Rough figures, taken from calculations and perturbed at random

1. monoclinic HfO₂ (space group P2₁/c, no. 14), vacancy on the Hf sublattice adjacent to substitutional Sn on the Hf site (VHf–SnHf): approximate HSE06 hybrid DFT (remark: the host may rearrange around Sn_Hf–v_Hf(-1); the host may rearrange around Sn_Hf–v_Hf(-2); Sn_Hf–v_Hf can rearrange into a lower defect) transition level above valence band (-1/-2) 2.17 eV